{"formula": "Rb2In4Se7", "sg": "P31c", "case": "temperature: 300", "xc": "ML-r2SCAN+rVV10", "isotope-pure κph at T = 300 K, averaged over directions (BTE, r2SCAN) [W m⁻¹ K⁻¹]": 0.50}
{"formula": "CuBe2AlS4", "sg": "P4/n", "xc": "ML-r²SCAN", "isotope-pure κph at T = 300 K, averaged over directions (BTE, r2SCAN) [W m⁻¹ K⁻¹]": 8.3}
{"formula": "LiCaInN2", "sg": "P2_1/c", "case": "at 300 kelvin", "xc": "ML-r²SCAN", "isotopically pure lattice thermal conductivity [W m⁻¹ K⁻¹]": 5.6}
{"formula": "Ga3SiCN3", "sg": "P3m1", "case": "temperature: 300", "xc": "ML-r²SCAN", "isotope-pure κph at T = 300 K, averaged over directions (BTE, r2SCAN) [W m⁻¹ K⁻¹]": 176}
{"formula": "Cu2Ga2Te3S", "sg": "C2", "xc": "ML-r²SCAN", "isotope-pure κph at T = 300 K, averaged over directions (BTE, r2SCAN) [W m⁻¹ K⁻¹]": 8.0}
{"formula": "Sb2O5", "sg": "Pbam", "case": "at 300 kelvin", "xc": "ML-r2SCAN+rVV10", "isotopically pure lattice thermal conductivity [W m⁻¹ K⁻¹]": 17.3}
{"formula": "CuMgGaTe3", "sg": "Cm", "case": "at 300 kelvin", "xc": "ML-r2SCAN+rVV10", "isotopically pure lattice thermal conductivity [W m⁻¹ K⁻¹]": 8.0}
{"formula": "MgGeN2", "sg": "Pna2_1", "case": "temperature: 300", "xc": "ML-r²SCAN", "isotope-pure κph at T = 300 K, averaged over directions (BTE, r2SCAN) [W m⁻¹ K⁻¹]": 73}
{"formula": "CsCd3SiAuO7", "sg": "Cmcm", "case": "at 300 K", "xc": "ML-r²SCAN", "isotopically pure lattice thermal conductivity [W m⁻¹ K⁻¹]": 1.64}
{"formula": "CsRbGdLuO4", "sg": "Pmma", "case": "at 300 kelvin", "xc": "ML-r²SCAN", "isotopically pure lattice thermal conductivity [W m⁻¹ K⁻¹]": 4.7}
{"formula": "Li2NiSnTe4", "sg": "I-43m", "xc": "ML-r2SCAN+rVV10", "isotope-pure κph at T = 300 K, averaged over directions (BTE, r2SCAN) [W m⁻¹ K⁻¹]": 2.06}
{"formula": "Cd4Sn4Te3Se9", "sg": "P4_2/nmc", "case": "at 300 kelvin", "xc": "ML-r²SCAN", "isotopically pure lattice thermal conductivity [W m⁻¹ K⁻¹]": 1.23}